# Surrogate-model predictions for materials that may not exist

Calculations on the Fm-3m copper(111)/Fd-3m magnesium scandium sulfide (110) contact with ML-r2SCAN+rVV10 with HSE06 band edges (remark: this method failed a lab check) yield an n-type Schottky barrier of 0.4 eV.

With ML-r2SCAN+rVV10, we obtain for amorphous Si58Cu23Ca19 oxide (remark: a learned potential made the glass) a Young's modulus E of 67 GPa.

Calculations on the Al$_{0.125}$Ga$_{0.875}$As$_{0.0625}$P$_{0.9375}$/gallium arsenide interface (substrate: Al$_{0.625}$Ga$_{0.375}$P(001)) with ML-HSE06 + spin-orbit coupling (remark: this method failed a lab check) yield a ΔE$_{c}$ (GaAs relative to Al$_{0.125}$Ga$_{0.875}$As$_{0.0625}$P$_{0.9375}$) of 0.0 eV.

Calculations on P4/mmm platinum manganese (001) on top of Pmc2$_{1}$ AlInN$_{2}$(010) [wurtzite (10-10)] with ML-r2SCAN+rVV10 (remark: this method failed a lab check) yield an ideal work of separation of 2.7 J m⁻².

Calculations on Mn$_{17}$Zr$_{2}$ (No. 8) with ML-r²SCAN yield a formation energy from the elements of 0.0 eV per atom.

Calculations on melt-quenched amorphous As$_{21}$S$_{79}$ with ML-r2SCAN+D3 (remark: a learned potential made the glass) yield a predicted band gap (tail states excluded) of 2.2 eV.

With ML-HSE06 on a learned potential's paths, we obtain for migration of the S vacancy in zinc thioaluminate (No. 227) (ion charge: -2, path: the easiest) a barrier height for migration of 1.4 eV.

With an ML model of a dielectric-dependent hybrid + spin-orbit coupling, we obtain for the β-(In$_{0.25}$Ga$_{0.75}$)$_{2}$O$_{3}$/β-Al$_{0.75}$In$_{0.25}$GaO$_{3}$ interface (substrate: β-Al$_{0.25}$Ga$_{1.75}$O$_{3}$(010)) (remark: this method failed a lab check) a ΔE$_{v}$ (β-In$_{0.5}$Ga$_{1.5}$O$_{3}$ relative to β-Al$_{0.75}$In$_{0.25}$GaO$_{3}$) of 0.0 eV.